Properties predicted by machine learning for known or invented materials:

[ML-r2SCAN and r2SCAN+rVV10] GeSi₄Se₄S₂ (space group I4̄m2): electronic permittivity = 6.43
[ML-DFT (r2SCAN)] RaSi₂Ge₂O₉ (space group Ima2): electronic permittivity by r2SCAN = 2.81
[ML-DFT (r2SCAN)] Ca₂HfS₄ (space group Cmmm): electronic permittivity by r2SCAN = 5.21
[ML-HSE06, on the structure from r2SCANh] BiScO₄ (space group P2/c): electronic permittivity in HSE06 = 4.84
[ML-hybrid DFT (HSE06)] Y₇MoSi₈O₂₈ (space group P1): electronic permittivity = 3.12
[ML-DFT (r2SCAN)] V7Si7Ag9Pb7WO46 (space group P-1): electronic permittivity by r2SCAN = 4.44
[ML-hybrid DFT (HSE06)] CaCdTi₂O₆ (space group R3): electronic permittivity = 4.55
[ML-hybrid DFT (HSE06)] LuScCrAs₃O₁₂ (space group Pbca): electronic permittivity = 3.28
[ML-hybrid DFT (HSE06)] Cs5N2I4 (space group P2/m): electronic permittivity = 2.86
[ML-DFT (r2SCAN)] potassium vanadium trioxide (KVO₃) (space group C2/c): electronic permittivity = 2.90
[ML-hybrid DFT (HSE06)] RbDyS₂ (space group R3̄m): electronic permittivity = 4.35
[ML-DFT (r2SCAN)] Sr₈MgZn₃Bi₈O₂₄ (space group Cmmm): electronic permittivity = 5.08
[ML-DFT (LDA)] SrAcScZrO₆ (space group C2/m): electronic permittivity = 4.51
[ML-hybrid DFT (HSE06)] trisodium vanadate (Na₃VO₄) (space group C2/m): electronic permittivity = 2.65
[ML-r2SCAN and r2SCAN+rVV10] Rb₂PuSe₃ (space group C2/m): electronic permittivity = 5.99
[ML-hybrid DFT (HSE06)] Ge₂GaSbO₆ (space group P2₁/c): electronic permittivity = 4.16